(100) Y₁₆Zr₃SnN₁₂ surface (space group Pmmn, #59) by ML-r²SCAN -> workfunction 2.8 eV
Sc12Ti4Zn3N12 (space group Cm), (20-1) surface by ML-LDA -> workfunction 3.6 eV